Estimates, from a fitted model

For each compound: ML-estimated band gap [electron-volts]; ML-estimated mean atomic volume [Å^3]; ML-estimated formation enthalpy [eV/atom]
CaCu1.3Ni0.7O3 1.2 11.84 -1.69
SrV2P2O11 2.4 12.24 -2.64
Pc CeSe4MoCl 1.2 25.8 -1.20
Sn0.97Zr0.03O2 3.9 11.86 -2.04
SeF6 6.8 14.77 -1.62
K2Ag7PS10Bi2 1.7 23.2 -0.43
P-1 RbYbTe3O8 2.9 17.22 -1.85
Mg4SnGe3As8 1.4 25.0 -0.35
CaP1.94As0.06 1.5 21.2 -0.88
Na0.03Ag0.97Br 2.6 24.5 -0.54
Ba3P2.94As0.06ClO10 6.7 16.51 -3.07
Te3GeSb 0.43 31.3 -0.13
BH6CN3Cl4 5.1 13.95 -0.56
K2Cd2Te2.4Se0.6 2.0 34.1 -0.88
Na2BaTiSi2O7H2 3.7 12.55 -2.61
HgCo2Se4 0.52 19.59 -0.35